A fitted model's guesses for possibly hypothetical materials (not calculations).

Calculations on RhW₇S₁₆ [No. 38] with ML-rev-vdW-DF2 yield a predicted band gap of 0.0 eV.

Calculations on BaLaZn5Si [P4mm] with ML-DFT (r2SCAN) yield a predicted band gap of 0.0 eV.

With ML-DFT (r2SCAN), we obtain for Mg₁₃In₃Ge₂ [No. 187] a predicted band gap of 0.0 eV.

Calculations on CrPS₃ [No. 11] with ML-r2SCAN+rVV10 yield a predicted band gap of 0.5 eV.